crystal; space group; method; electronic density of states at the Fermi level N(EF) [per eV per atom]
AlGa3B2; Cmmm; ML-r²SCAN; 0.239